Estimated by a model fitted to DFT

According to ML-predicted HSE06, a single Be interstitial and an extra Co atom between lattice sites side by side in ferroelectric orthorhombic HfO2 has a binding energy, neutral complex from neutral partners of 0.46 eV.